Estimated by a model fitted to DFT

I4/mmm Bi2O2Se(112) on Pmc21 InGaN2(010) [wurtzite (10-10)] | ML-estimated r²SCAN+rVV10 | interface separation energy 1.77 J m⁻²
PbBr2(001) [Pnma] with a CuAl2(110) [I4/mcm] overlayer | ML-estimated r²SCAN+rVV10 (remark: this method failed a lab check: work of separation) | interface separation energy 0.67 J m⁻²
Pm-3m Ti3AlC(100) on Pnnm InS(100) | ML-estimated r²SCAN+rVV10 (remark: this method failed a lab check: work of separation) | interface separation energy 2.46 J m⁻²
Pnma CaZrO3(010) on I4/mmm Ba2HfS4(001) | ML-estimated r²SCAN+rVV10 | interface separation energy 0.81 J m⁻²
Au(100) [Fm-3m] with a Fe3O4(100) [Fd-3m] overlayer | ML-estimated r²SCAN+rVV10 | interface separation energy 1.63 J m⁻²
Fd-3m Ge(100) on Cmcm AgCuS(110) | ML-estimated r²SCAN+rVV10 | interface separation energy 1.61 J m⁻²
I4/mmm PbF4(001) on R-3 CaPtF6(11-20) | ML-estimated r²SCAN+rVV10 | interface separation energy 0.55 J m⁻²
RuSe2(100) [Pa-3] with a VIr3(100) [Pm-3m] overlayer | ML-estimated r²SCAN+rVV10 (remark: this method failed a lab check: work of separation) | interface separation energy 3.15 J m⁻²
NdRhO3(001) [Pnma] with an Al(110) [Fm-3m] overlayer | ML-estimated r²SCAN+rVV10 (remark: this method failed a lab check: work of separation) | interface separation energy 3.42 J m⁻²
VP(10-10) [P6_3/mmc] with a Ta(110) [Im-3m] overlayer | ML-estimated r²SCAN+rVV10 | interface separation energy 4.29 J m⁻²
Mg(0001) [P6_3/mmc] with a MoP(10-10) [P-6m2] overlayer | ML-estimated r²SCAN+rVV10 | interface separation energy 2.11 J m⁻²
Fm-3m Al(100) on I41/amd Sn(110) | ML-estimated r²SCAN+rVV10 | interface separation energy 1.42 J m⁻²